Machine-learning estimates, not calculations

Task: estimate the estimated r2SCAN+rVV10 result for Rh(111) on Ga2O3(0001) (corundum structure) (remark: this method failed a lab check: a work of adhesion's change between two substrates).
Answer: work of separation W_sep 1.49 J/m^2

Task: estimate the estimated r2SCAN+rVV10 result for I4/mcm Ta5Ge3(110) on Cmc21 WP2(021).
Answer: work of separation W_sep 3.75 J/m^2

Q: What does estimated r2SCAN+rVV10 give for P63/mmc Nd(0001) on P42/mnm MgF2(101) (remark: this method failed a lab check: work of separation)?
A: The work of separation W_sep is 0.64 J/m^2.

Q: What does estimated r2SCAN+rVV10 give for B20 PdGa(100) deposited on orthorhombic dicalcium germanide (001) (remark: this method failed a lab check: work of separation)?
A: The work of separation W_sep is 1.77 J/m^2.

Task: estimate the estimated r2SCAN+rVV10 result for cubic YbHg(111) deposited on rhombohedral indium monoselenide (0001) (remark: this method failed a lab check: work of separation).
Answer: work of separation W_sep 0.99 J/m^2

Q: What does estimated r2SCAN+rVV10 give for monoclinic Pd5B2(201) deposited on orthorhombic CaAg(001)?
A: The work of separation W_sep is 2.71 J/m^2.

Task: estimate the estimated r2SCAN+rVV10 result for hexagonal tungsten diboride (0001) deposited on hexagonal magnesium(10-10).
Answer: work of separation W_sep 3.36 J/m^2

Task: estimate the estimated r2SCAN+rVV10 result for tetragonal Cr5B3(101) deposited on cubic YMg(110).
Answer: work of separation W_sep 3.76 J/m^2